Estimated by a model fitted to DFT

{"formula": "HfO2", "sg": "Pca21", "case": "C migration by the vacancy mechanism, polar orthorhombic, on O's site, paired with a vacancy of O, charge +2", "xc": "ML-predicted r2SCAN", "migration barrier [eV]": 1.46}
{"formula": "4H-SiC", "case": "K_C–V_C pair in the -3 charge state", "xc": "ML-estimated HSE06", "migration enthalpy [eV]": 4.22}
{"formula": "CdTe", "case": "interstitially diffusing Au in the +1 charge state, zinc-blende", "xc": "ML-r2SCAN", "hopping barrier for long-range diffusion [eV]": 0.49}
{"formula": "Sc2O3", "sg": "Ia-3", "case": "Zr_int(+2), bixbyite", "xc": "estimated r2SCAN", "migration barrier [eV]": 2.19}